Machine-learning estimates, not calculations

Sc5Ge3(10-11) [P63/mcm] deposited on RbLuSe2(10-14) [R-3m] | ML-r²SCAN+rVV10 (remark: this method failed a lab check: work of separation) | work of separation 1 J/m²
NiSi(011) [Pnma] deposited on Ag2F(01-11) [P-3m1] | ML-r²SCAN+rVV10 | work of separation 2.2 J/m²
Si(110) [Fd-3m] deposited on Sr3BiN(110) [Pm-3m] | ML-r²SCAN+rVV10 | work of separation 1.5 J/m²
TiAl3(101) [I4/mmm] deposited on ScAs(100) [Fm-3m] | ML-r²SCAN+rVV10 | work of separation 1.7 J/m²